ML-r2SCAN gives ZrNb(PO4)3 (R3c) a bulk elastic modulus of 99 GPa.
ML-r2SCAN with HSE06 band edges predicts that AuSn on GaN(0001) (remark: this method failed a lab check) has an n-type barrier height of 0.96 eV.
an ML model of a dielectric-dependent hybrid + spin-orbit coupling predicts that the junction between NaTaO3 and SrGeO3 on PbZr0.5Sn0.5O3(001) (remark: this method failed a lab check) has a conduction band offset Ec(SrGeO3) − Ec(NaTaO3) of -1.75 eV.
ML-r2SCAN gives a neutral nickel vacancy in B1 Ni8 P2 (C2/m, monoclinic) (Ni-rich) a formation energy E_f of 0.76 eV.
ML-r2SCAN gives O2 Te1 (10-12) (P-3m1, trigonal) an ionization potential (IP) of 5.56 eV.
ML-r2SCAN gives F7 Na2 Rb1 Zr1 (Cm, monoclinic) a CBM effective mass of 3.7 m₀.
ML-HSE06 + spin-orbit coupling predicts that Hg0.3125Zn0.4375Mg0.25S/Hg0.375Zn0.625S0.5625Se0.4375 on GaAs(001) (remark: this method failed a lab check) has a valence band offset Ev(Hg0.3125Zn0.4375Mg0.25S) − Ev(Hg0.375Zn0.625S0.5625Se0.4375) of -0.49 eV.
ML-r2SCAN+rVV10 gives the TiS2/ML WSSe (Se side down) junction a work of adhesion W_adh for rigid separation of 0.30 J/m².
ML-r2SCAN predicts that Ni1 Pd14 Zn1 (P-4m2, tetragonal) has a predicted bandgap energy of 0.00 eV.
ML-PBEsol+U predicts that Gd1 O6 Sc3 (Pcca, orthorhombic) has a static εr of 22.5.
ML-r2SCAN gives La3 Pt2 (10-11) (R-3, rhombohedral) an energy of adsorption of CO (r²SCAN meta-GGA) of -2.70 eV.
ML-r2SCAN+rVV10 predicts that amorphous B-Hf-O (cation ratio B:Hf = 94:6) (remark: a learned potential made the glass) has a formation energy E_f of -2.65 eV/atom.
ML-HSE06 gives Au1 In8 Mg2 (P4/mmm, tetragonal) a predicted bandgap energy of 0.00 eV.
ML-r2SCAN gives Ni7Ga5 (C2/m) a formation enthalpy of -0.34 eV/atom.
ML-r2SCAN+rVV10 with HSE06 band edges predicts that aluminum at the zinc position in Cu2 Mg4 Se11 Zn6 (P-3, trigonal) (remark: further charges may be stable) has an E(0/1+) - E_VBM of 2.00 eV.
ML-r2SCAN gives amorphous Se-Sb-Sn (16 at.% Sb and 8 at.% Sn, balance Se) (remark: a learned potential made the glass) a low-frequency dielectric constant of 16.9.
ML-r2SCAN+rVV10 predicts that C8H24N6NiO4 (P-1) has a bulk elastic modulus of 15.6 GPa.
ML-r2SCAN gives Cs1 Li1 O4 S1 (P21/c, monoclinic) a static εr of 5.98.
ML-r2SCAN predicts that Au2 S3 (010) (Fdd2, orthorhombic) (from the bulk band edges) has an ionization potential (IP) of 5.87 eV.
ML-r2SCAN+rVV10 gives Na2 Nb1 Se3 (P-31m, trigonal) a predicted bandgap energy of 0.00 eV.
ML-r2SCAN+rVV10 gives amorphous In58Sn38Zr4 oxide (remark: a learned potential made the glass) a formation energy E_f of -1.86 eV/atom.
ML-r2SCAN gives Al4 C3 Co4 Si2 Y2 (011) (P1, triclinic) a surface energy σ of 1.81 J/m².
ML-r2SCAN gives the (130) surface of NbCr2C2 (Cmcm) a surface energy σ of 1.95 J/m².
ML-r2SCAN+rVV10 predicts that monolayer h-BN on Ag(100) has a work of adhesion W_adh for rigid separation of 0.39 J/m².
ML-r2SCAN+rVV10 with HSE06 band edges predicts that fluorine at the selenium position in As1 Ge1 Se1 (Pnna, orthorhombic) (remark: further charges may be stable) has an E(1−/0) - E_VBM of 1.26 eV.
an ML model of a dielectric-dependent hybrid + spin-orbit coupling gives the junction between PbTiO3 and Pb0.5Ca0.5Hf0.75Ge0.25O3 on La0.5Bi0.5GaO3(001) (remark: this method failed a lab check) a valence band offset Ev(PbTiO3) − Ev(Pb0.5Ca0.5Hf0.75Ge0.25O3) of 0.08 eV.
ML-r2SCAN+rVV10 gives the (10-14) surface of ZnSeF6 (R-3) a surface energy σ of 0.35 J/m².
ML-r2SCAN+U predicts that Ba1 Co2 F8 Mg1 (R3m, rhombohedral) has a CBM effective mass of 26.2 m₀.
ML-r2SCAN+rVV10 with HSE06 band edges gives I-42d AgAlSe2(101) on Pbam PbZrO3(001) a valence band offset Ev(AgAlSe2) − Ev(PbZrO3) of 1.57 eV.
ML-r2SCAN predicts that amorphous La13.9Si12.1Ta8.4Ti2.2O48.8N14.6 (remark: a learned potential made the glass) has a predicted Eg (with band tails) of 2.91 eV.
ML-r2SCAN predicts that Cu and Ce on each other's sites in Ce2CuGe3 (P-6m2) (charge: 0) has a formation energy of a close antisite pair of 3.32 eV.
an ML model of the study of adsorption in HSE06 (starting from r2SCAN's structures) predicts that Co2 Ni1 Pd6 (110) (Fmmm, orthorhombic) has an E_ads of OH (HSE06) of 0.15 eV.